Machine-learning estimates, not calculations

estimated r2SCAN+rVV10 gives TiSi(210) (Pnma) deposited on Rb2SnCl6(100) (Fm-3m) (remark: this method failed a lab check: work of separation) a work of separation of 0.4 J/m².
estimated r2SCAN+rVV10 predicts that MnPt(101) (P4/mmm) deposited on Nb5Te4(110) (I4/m) has a work of separation of 1.6 J/m².
estimated r2SCAN+rVV10 predicts that Pm-3m TmIn3(100) on P63/mmc Dy(0001) has a work of separation of 2.3 J/m².
estimated r2SCAN+rVV10 gives MoO2(010) (P2_1/c) deposited on AgBr(110) (Fm-3m) (remark: this method failed a lab check: work of separation) a work of separation of 0.5 J/m².
estimated r2SCAN+rVV10 gives BiOBr(001) (P4/nmm) deposited on PtP2(110) (Pa-3) a work of separation of 0.4 J/m².
estimated r2SCAN+rVV10 gives HfTe2(0001) (P-3m1) deposited on GeO2(101) (P4_2/mnm) (remark: this method failed a lab check: work of separation) a work of separation of 0.3 J/m².
estimated r2SCAN+rVV10 predicts that La4Ti3O12(10-14) (R-3) deposited on CdCN2(01-12) (R-3m) has a work of separation of 0.7 J/m².
estimated r2SCAN+rVV10 predicts that Cu(111) (Fm-3m) deposited on VNi3(001) (I4/mmm) has a work of separation of 4 J/m².
estimated r2SCAN+rVV10 predicts that TiSi2(001) (Cmcm) deposited on Mo2C(111) (Pbcn) has a work of separation of 4 J/m².
estimated r2SCAN+rVV10 predicts that TlBiS2(10-14) (R-3m) deposited on LiI(100) (Fm-3m) has a work of separation of 0.5 J/m².
estimated r2SCAN+rVV10 gives Ni2B(101) (I4/mcm) deposited on Bi2SiO5(110) (Cmc2_1) (remark: this method failed a lab check: work of separation) a work of separation of 1.2 J/m².
estimated r2SCAN+rVV10 gives SiC2N4(100) (Pn-3m) deposited on NaCl(110) (Fm-3m) a work of separation of 0.4 J/m².
estimated r2SCAN+rVV10 gives R-3m CaCN2(01-12) on I41/a SrZnF4(001) a work of separation of 0.8 J/m².
estimated r2SCAN+rVV10 gives TiB2(10-11) (P6/mmm) deposited on Mo(111) (Im-3m) a work of separation of 4 J/m².
estimated r2SCAN+rVV10 gives ZnSe(100) (F-43m) deposited on KMgF3(100) (Pm-3m) a work of separation of 0.6 J/m².
estimated r2SCAN+rVV10 gives Al5C3N(0001) (P6_3/mmc) deposited on CaCN2(01-12) (R-3m) a work of separation of 0.6 J/m².
estimated r2SCAN+rVV10 gives Rh(111) deposited on ZrSi(210) (remark: this method has passed no lab check, and failed one on pairs that react) a work of separation of 4.4 J/m².
estimated r2SCAN+rVV10 gives BaGeO3(001) (P2_12_12_1) deposited on CsBr(110) (Pm-3m) a work of separation of 0.4 J/m².
estimated r2SCAN+rVV10 gives Pt(100) (Fm-3m) deposited on CuAlS2(110) (I-42d) (remark: this method failed a lab check: work of separation) a work of separation of 2.1 J/m².
estimated r2SCAN+rVV10 predicts that Im-3m Na(111) on P63/mmc Ti2GaN(0001) has a work of separation of 1.6 J/m².
estimated r2SCAN+rVV10 gives Bi3Se4(0001) (R-3m) deposited on Cu2CdSiS4(010) (Pmn2_1) (remark: this method failed a lab check: work of separation) a work of separation of 0.3 J/m².
estimated r2SCAN+rVV10 predicts that HoTl(111) (Pm-3m) deposited on TbHg(111) (Pm-3m) has a work of separation of 3 J/m².
estimated r2SCAN+rVV10 gives P4/mbm Mo3B2(100) on P63/mmc Mo2GaC(10-10) a work of separation of 3.7 J/m².
estimated r2SCAN+rVV10 gives MoO2(001) (P4_2/mnm) deposited on Ag(111) (Fm-3m) a work of separation of 1.3 J/m².
estimated r2SCAN+rVV10 predicts that Mn2Au(001) (I4/mmm) deposited on MoGe2(101) (Pnma) has a work of separation of 3.2 J/m².
estimated r2SCAN+rVV10 predicts that P-4m2 AlInAs2(100) [zincblende (110)] on Fm-3m K2SnCl6(110) has a work of separation of 0.4 J/m².
estimated r2SCAN+rVV10 gives MgB2(10-10) (P6/mmm) deposited on Mo5Si3(110) (I4/mcm) a work of separation of 4.5 J/m².
estimated r2SCAN+rVV10 gives Ta5N6(0001) (P6_3/mcm) deposited on YPt2(111) (Fd-3m) a work of separation of 4.2 J/m².
estimated r2SCAN+rVV10 predicts that TaS2(0001) (P6_3/mmc) deposited on La(0001) (P6_3/mmc) has a work of separation of 2.6 J/m².
estimated r2SCAN+rVV10 predicts that Zr5Al3C(10-10) (P6_3/mcm) deposited on NbN(10-12) (P-6m2) has a work of separation of 3.7 J/m².
estimated r2SCAN+rVV10 gives Fm-3m DyH2(110) on P63/mmc Hf(10-11) a work of separation of 2.1 J/m².
estimated r2SCAN+rVV10 gives P4/mmm TiAl(001) on I41/amd CaCrO4(101) (remark: this method failed a lab check: work of separation) a work of separation of 3.5 J/m².